Output of a DFT surrogate for known or invented materials (not simulated directly)

crystal, theory, remark, result
Pb(110) contact to 1L-α-In₂Se₃ (tetrahedral In down), ML-r2SCAN+rVV10, -, unrelaxed interfacial cleavage energy 0.33 J/m2
ZnO(0001)A with a Sc₃InN(110) overlayer, ML-r2SCAN+rVV10, this method failed a lab check, work per unit area to separate the interface into two free surfaces 3.53 J/m2